VPd3 (Pm-3m), Pd and V on each other's sites, charge: 0 by ML-r2SCAN meta-GGA -> energy cost of swapping two nearby atoms 0.29 eV
Fe5Ge (P-3m1), Fe and Ge on each other's sites, charge: 0 by ML-r2SCAN meta-GGA -> energy cost of swapping two nearby atoms 0.00 eV
HoMoO4F (P21/c), F and Mo on each other's sites, charge: 0 by ML-r2SCAN meta-GGA -> energy cost of swapping two nearby atoms 8.33 eV
tetragonal BiY2O2 (I4/mmm), Bi–Y antisite pair, charge: 0 by ML-r2SCAN meta-GGA -> energy cost of swapping two nearby atoms 8.23 eV
triclinic (H3O)2NiZr2(SO4)6·2H2O (P1), Ni–Zr antisite pair, charge: 0 by ML-r²SCAN+rVV10 -> energy cost of swapping two nearby atoms 1.41 eV
tetragonal Cu8Ge (I4/mmm), Cu–Ge antisite pair, charge: 0 by ML-r2SCAN meta-GGA -> energy cost of swapping two nearby atoms 0.05 eV
rhombohedral ZrMn6O12 (R-3), Zr–Mn antisite pair, charge: 0 by ML-r2SCAN meta-GGA -> energy cost of swapping two nearby atoms 0.41 eV
tetragonal Ga7Ru3Ag (I4/mmm), Ru–Ga antisite pair, charge: 0 by ML-r2SCAN meta-GGA -> energy cost of swapping two nearby atoms 1.77 eV